Machine-learning estimates, not calculations

Pm3̄m SrTl (100)/P2₁/c Co₂Al₉ (001) interface by ML-predicted r²SCAN+rVV10 => ideal work of separation 1.9 J/m^2
P4/mmm TaRu (101)/P6₃/mmc Pt₂B (0001) interface by ML-predicted r²SCAN+rVV10 => ideal work of separation 4.6 J/m^2
Pm-3m LaSn3(110) on Pm-3m CsPbCl3(110) by ML-predicted r²SCAN+rVV10 (remark: this method failed a lab check: work of separation) => ideal work of separation 0.7 J/m^2
Pnnm PtGe2(110) on Cmcm ScGe(010) by ML-predicted r²SCAN+rVV10 => ideal work of separation 1.8 J/m^2
Mo (110) on top of ruthenium diboride-type OsB₂ (110) by ML-predicted r²SCAN+rVV10 (remark: this method has passed no lab check, and failed one on pairs that react) => ideal work of separation 5 J/m^2
Fm3̄m LaBi (100)/P4/nmm PrOCl (001) interface by ML-predicted r²SCAN+rVV10 (remark: this method failed a lab check: work of separation) => ideal work of separation 0.3 J/m^2
Fm-3m HgPo(100) on F-43m YNiSb(110) by ML-predicted r²SCAN+rVV10 (remark: this method failed a lab check: work of separation) => ideal work of separation 1.7 J/m^2
Pmmn Cu3Ge(100) on Fddd Ag2SeO4(001) by ML-predicted r²SCAN+rVV10 (remark: this method failed a lab check: work of separation) => ideal work of separation 1.2 J/m^2
Fm3̄m K₂Pt (110)/Ia3̄ Dy₂O₃ (110) interface by ML-predicted r²SCAN+rVV10 => ideal work of separation 1 J/m^2
Pnnm FeSe₂ (010)/P6₃mc MgTe (101̄0) interface by ML-predicted r²SCAN+rVV10 => ideal work of separation 0.7 J/m^2
F4̄3m SiC (110)/Fm3̄m SnTe (110) interface by ML-predicted r²SCAN+rVV10 => ideal work of separation 1.7 J/m^2
Cmmm Ta₅B₆ (111)/Cmmm Nb₅B₆ (010) interface by ML-predicted r²SCAN+rVV10 => ideal work of separation 5.4 J/m^2
P-6m2 LiPd(0001) on P63/m Ca5P3O12F(10-11) by ML-predicted r²SCAN+rVV10 (remark: this method failed a lab check: work of separation) => ideal work of separation 1.2 J/m^2
I4/mcm Ta₂Si (101)/Pm3̄m FeNi₃ (100) interface by ML-predicted r²SCAN+rVV10 => ideal work of separation 4.7 J/m^2
I4̄ Ti₃Ge (110)/Fm3̄m Au (110) interface by ML-predicted r²SCAN+rVV10 => ideal work of separation 3.2 J/m^2
P2₁/c Pt₅Se₄ (001)/F4̄3m ScPdSb (110) interface by ML-predicted r²SCAN+rVV10 (remark: this method failed a lab check: work of separation) => ideal work of separation 1.8 J/m^2